Approximate values: calculated results with some random noise added.

System: the 2D heterostructure PbBi2Te4/In2Se3-oct; functional: approximate r²SCAN+rVV10 with HSE06 band edges; electron barrier from the lower sheet into the upper: 0.01 eV.
With the approximate r²SCAN+rVV10 with HSE06 band edges functional, the electron barrier from the lower sheet into the upper for the 2D heterostructure MoTeS/MoSe2 works out to -1.1 eV.
For the 2D heterostructure WTe2/W0.5Mo0.5Te2, the electron barrier from the lower sheet into the upper expected from approximate r²SCAN+rVV10 with HSE06 band edges is 0.3 eV.
In the approximate r²SCAN+rVV10 with HSE06 band edges description of the 2D heterostructure MgAl2Se4/Bi2Se3 (remark: unreliable, as it has next to no gap), the electron barrier from the lower sheet into the upper is about 1.7 eV.
When the 2D heterostructure InSe/WTeS is treated with approximate r²SCAN+rVV10 with HSE06 band edges, the electron barrier from the lower sheet into the upper is about 0.19 eV.
In the case of SnSb2Te4 on PtSTe, the electron barrier from the lower sheet into the upper from approximate r²SCAN+rVV10 with HSE06 band edges is about -0.1 eV.
The approximate r²SCAN+rVV10 with HSE06 band edges electron barrier from the lower sheet into the upper for the 2D heterostructure YOBr/WSeTe is about 1.05 eV.
